Estimates for ideal, clean interfaces

estimated r²SCAN+rVV10 gives P-31m ditantalum nitride (10-10)/Pnma germanium selenide (100) (remark: this method failed a lab check: work of separation) a work of separation (WoS) of 2.3 J/m2.

estimated r²SCAN+rVV10 gives P6<sub>3</sub>/mmc zinc(0001)/Fm-3m cobalt disilicide (110) a work of separation (WoS) of 2.1 J/m2.

estimated r²SCAN+rVV10 gives Fm-3m potassium telluride (110)/P2<sub>1</sub>/m hafnium trisulfide (001) a work of separation (WoS) of 0.3 J/m2.

estimated r²SCAN+rVV10 predicts that P6/mmm SrAg<sub>5</sub>(0001)/P2/c gadolinium tantalate (001) (remark: this method failed a lab check: work of separation) has a work of separation (WoS) of 1.3 J/m2.

estimated r²SCAN+rVV10 gives Fm-3m NdSb(100) on Fm-3m CaS(100) (remark: this method failed a lab check: work of separation) a work of separation (WoS) of 0.4 J/m2.

estimated r²SCAN+rVV10 gives P21/m HfTe3(001) on R-3m CuGaO2(01-12) (remark: this method failed a lab check: work of separation) a work of separation (WoS) of 0.5 J/m2.

estimated r²SCAN+rVV10 predicts that Na(110) on AlN(11−20) (wurtzite structure) (remark: this method failed its lab check) has an interfacial cleavage energy of 0.8 J/m2.

estimated r²SCAN+rVV10 predicts that Fm-3m barium oxide (100)/P-3m1 erbium oxyselenide (0001) has a work of separation (WoS) of 0.6 J/m2.